Surrogate-model predictions

The N interstitial directly beside Ca substituting for Al in wurtzite AlN was studied in ML-predicted HSE06 (remark: shallow levels aren't counted), where its -2/-4 thermodynamic level (from VBM) equals 5.32 eV.

A Li atom occupying a Si site next to a Na_i interstitial in alpha-quartz SiO2 was studied in ML-estimated HSE06, where its binding energy evaluated at the conduction band's bottom equals 1.52 eV.

Within ML-HSE06, As substituting for Zn and an interstitial Li atom on neighbouring sites in wurtzite ZnO in P63mc (remark: shallow levels aren't counted) is found to have a thermodynamic charge transition level (+4/+3) from the valence band of 0.81 eV.

Within ML-HSE06, substitutional sodium on the hafnium sublattice beside aluminum at a hafnium site in polar orthorhombic HfO2 (remark: shallow levels aren't counted) is found to have a ε(-2/-4) referenced to the valence band edge of 2.11 eV.